At the ML-HSE06 + SOC level, the InAs/In0.25Ga0.75As0.25Sb0.75 heterojunction, strained to InP (001) (remark: this method failed a lab check) shows an electron barrier from the first layer into the second of 0.70 eV. According to ML-HSE06 + SOC, the InAs0.875P0.125/In0.1875Al0.6875Ga0.125As0.125Sb0.875 heterojunction, strained to InAs (001) (remark: this method failed a lab check) has an electron barrier from the first layer into the second of 1.33 eV. At the ML-r²SCAN level, SmCuS3 (space group No. 107) shows a plasma frequency of 4.12 eV. At the ML-PBEsol+U level, Lu2VO5 (space group No. 33) shows a static permittivity of 17.1.